Formula & Symmetry & Theory & Plasma frequency [eV] \\
\hline
ordered Al$_{0.5}$Ga$_{0.5}$Si$_5$Rh$_2$ & I4/mcm & ML-r²SCAN & 3.14 \\
LaRhGa2 & Cmcm & ML-r²SCAN & 4.16 \\
Ca$_2$Zr$_2$V$_{10}$Cu$_5$Au$_5$ & Pmmm & ML-r²SCAN & 2.26 \\
ordered Ti$_{0.5}$Zr$_{0.5}$Pt$_2$Si & P$\bar{3}$ & ML-r²SCAN & 2.40 \\
LaRhPtSn$_2$ & P4/nmm & ML-r²SCAN & 3.93 \\
Ti$_6$Fe$_5$Zn & P4/mmm & ML-r²SCAN & 3.67 \\
Sr$_2$Pt$_2$Ir & Fdd2 & ML-r²SCAN & 2.60 \\
BaCuSiPdPt$_6$ & Cm & ML-r²SCAN & 3.32 \\
CaPdPtZn5 & Imm2 & ML-r²SCAN & 5.50 \\
GaSi$_2$Te & R3m & ML-r2SCAN+rVV10 & 3.36 \\
La2Nb3Al6Zn15Cu5 & I-4 & ML-r2SCAN+rVV10 & 2.23 \\
MgZr3 & I4/mmm & ML-r²SCAN & 2.97 \\
Ca$_2$Hf$_8$Ta$_{10}$Ge$_2$Rh$_3$ & Pmm2 & ML-r²SCAN & 2.93 \\
Sr$_3$Mg$_2$Al$_3$Zn$_{12}$ & I4/m & ML-r²SCAN & 3.83 \\
Ti$_3$Ni$_3$Ru & Pmmm & ML-r²SCAN & 3.44 \\
Sr$_2$RhPt$_3$In$_4$ & P$\bar{4}$m2 & ML-r²SCAN & 4.14 \\